Pd1 Sn1 Ti2 (#225)
functional: ML-r2SCAN
luminous transmittance of a 10 nm thick film: 29.1 %

LaMg2Sc2NiIr2 (P1)
functional: ML-r2SCAN
luminous transmittance of a 10 nm thick film: 27.2 %